- tetragonal SrIrZn2Ga in P4/mmm, #123: ML-GGA-PBEsol resistivity ρ at 300 K 36 μΩ cm
- KCd3Te4 in P42nm: ML-r²SCAN bulk modulus K 23 GPa
- Mn4O9 in C2/c: ML-HSE predicted band-gap energy 0.8 eV
- triclinic H11C10NO2 in P-1, #2: ML-HSE (remark: without LO-TO splitting) maximum zone-center phonon frequency (no LO-TO splitting) 3277 1/cm
- V(110) deposited on rock salt-structured CaO(110): ML-r2SCAN+rVV10 with HSE06 band edges n-type barrier height 1.2 eV
- LaPdAl2 in Cmcm: ML-r²SCAN intraband plasma frequency 3.7 eV
- In0.875Ga0.125As/In0.6875Al0.3125As0.625P0.375 on AlAs0.6875P0.3125(001): ML-HSE06+SOC (remark: this method failed a lab check) conduction band step from the first layer to the second layer 0.6 eV
- amorphous Sn0.67Ti0.33O2: ML-r²SCAN (remark: a learned potential made the glass) low-frequency dielectric constant 17
- KBa5AlGa2O10 in R-3: ML-r²SCAN predicted band-gap energy 4.1 eV
- amorphous Y68Nb29Cu3 oxide: ML-r2SCAN+rVV10 (remark: a learned potential made the glass) formation energy relative to the pure elements -3.5 eV/atom
- cubic Cu3TaS4(110)/cubic IrP3(110), coincidence cell 2: ML-r2SCAN+rVV10 with HSE06 band edges valence band step from the substrate to the film -1.7 eV
- cubic Sr2RhTiO6 in I-43m, #217: ML-r²SCAN predicted band-gap energy 0.0 eV